Learned estimates of DFT results (not simulated directly):

ML-r2SCAN+rVV10 and r2SCAN run on LiBaSb (P-6m2, no. 187) finished: longitudinal g_max = 32 mV m/N
ML-r²SCAN run on LaPd2Ga2 (P4/nmm, no. 129) finished: resistivity × MFP along the best axis = 9.8 ×10⁻¹⁶ Ω m²